Estimates, from a fitted model

ML-estimated highest phonon frequency [cm-1]
tetragonal Hg0.933Ba1.9Sr0.1CuO4.16 (space group P4/mmm, no. 123): 622
BiHf2KO6: 778
Ba2AlYO5: 802
orthorhombic ZnCs2Te2 (space group Ibam, no. 72): 178
Ti0.97Zr0.03S2: 374
FeScBa2O5: 724
Cs2NaSc0.99Cr0.01Cl6: 314
Mg2As1.93P0.07O7: 1051
LiTiO: 560
rhombohedral Cd3TeSe3Cl (space group R3m, no. 160): 248
In2Cs2O6: 765
tetragonal Pr3As (space group P42/n, no. 86): 156
SrIr0.66Fe0.34O3: 679
CsNbGe3O9 (space group P-6c2): 989
LuN2La: 445
GdBiN: 473
As2S2O3: 812
Li2MnTe2O8: 773
TiNaNO: 815
Ca2KClO6: 998
Cl2PtB2: 1245
EuFe3O6: 745
CrP2PbO7: 1221
ITeCl3: 325
ZnTmO3: 660
Al5Dy3O12: 873
SnVCs2F8: 576
MnCuRh2O6 (space group P21/c): 661
RbNiClO3 (space group P21/c): 865
Sm5I11: 141
monoclinic H6PdC4S6 (space group P21/c, no. 14): 3063
Fe2As2Se5S: 360